# Learned estimates of DFT results for materials that may not exist (not calculations)

1. hexagonal Pr3Ni2Cu4 [P6_3/mmc, no. 194]: ML-r2SCAN rms band velocity at the Fermi level 3.8 ×10⁵ m/s
2. tetragonal TiBe4Zn2Sn [P4/mmm, no. 123]: ML-r2SCAN elastic anisotropy (universal index) 0.7
3. tetragonal Ac2O2Te [I4/mmm, no. 139]: ML-r2SCAN longitudinal wave velocity 3.7 km/s
4. orthorhombic Y3RuO7 [Amm2, no. 38], (031) surface plane: ML-r2SCAN+U estimated energy gap at the surface 0.8 eV
5. Hf4Ti2V12In9N9 [R3m]: ML-r2SCAN electronic density of states at the Fermi level N(EF) 0.46 per eV per atom
6. Ba2ErZnSi3Au [Amm2]: ML-r2SCAN rms band velocity at the Fermi level 3.6 ×10⁵ m/s
7. film of Fe(110) on Al-terminated AlB2(0001) (aluminium diboride structure): ML-r2SCAN+rVV10 (remark: this method failed a lab check) interfacial work of adhesion (bounded above by 2γ of the metal) 4.0 J/m^2
8. tetragonal Sc3Ir2Pd [P4/mmm, no. 123]: ML-r2SCAN incompressibility K 153 GPa